- a-B78N22 (ρ = 3.486 g/cm³): ML-r2SCAN+rVV10 (remark: a learned potential made the glass) ΔEf -0.09 eV per atom
- Mo2N(001) (I4_1/amd) on top of Bi2Te3(0001) (R-3m): ML-r2SCAN+rVV10 with HSE06 band edges (remark: this method failed a lab check) electron Schottky barrier -0.79 eV